Approximate values from a learned model for real and hypothetical materials (not calculations)

Formula & Symmetry & Case & Theory & Formation energy [eV] \\
\hline
Ag3GaIn3LiSe8 & P-3 & V_Ag (q = 0) center, Ag-rich conditions & ML-DFT (r2SCAN) & 0.7 \\
HgYCsS3 & Cmcm & V_S (q = 0) center, S-rich conditions & ML-r2SCAN+rVV10 & 1.7 \\
GeSiS3 & P-31m & V_S (q = 0) center, S-rich conditions & ML-r2SCAN+D4 & 1.9 \\
Sc2LiRbSi4S12 & P21 & V_S (q = 0) center, S-rich conditions & ML-DFT (r2SCAN) & 2.2 \\
PtV4N3 & P63/mmc & neutral V vacancy, V-rich & ML-DFT (r2SCAN) & 2.2 \\
Cr2Fe6CuTe6 & C2/m & V_Cu (q = 0) center, Cu-rich conditions & ML-DFT (r2SCAN) & -0.1 \\
C30H44P2PtS2 & Cmmm & neutral S vacancy, S-rich & ML-r2SCAN+rVV10 & 1.3 \\
Ru3SO8 & C2/m & V_S (q = 0) center, S-rich conditions & ML-DFT (r2SCAN) & 3.2 \\
Bi2NiRhO8 & P2/m & neutral O vacancy, O-rich & ML-DFT (r2SCAN) & 1.1 \\
Ge9Mo4O3 & P63/mmc & V_O (q = 0) center, O-rich conditions & ML-DFT (r2SCAN) & 3.4 \\
Rh4Ga4Cu6YLaS24 & P23 & V_Cu (q = 0) center, Cu-rich conditions & ML-DFT (r2SCAN) & 1.4 \\
VScSi & P4/nmm & v_V (q = 0) center, V-rich conditions & ML-DFT (r2SCAN) & 2.4 \\
InCo2Y & Pmma & V_In (q = 0) center, In-rich conditions & ML-DFT (r2SCAN) & 1.7 \\
Hf5Te & C2/m & V_Hf (q = 0) center, Hf-rich conditions & ML-DFT (r2SCAN) & 1.6 \\
La3Ba9Sb3Te4Se3S2 & C2 & V_Se (q = 0) center, Se-rich conditions & ML-r2SCAN+rVV10 & 5.1 \\
In8W7Se15S7 & R3 & neutral In vacancy, In-rich & ML-r2SCAN+rVV10 & 1.0 \\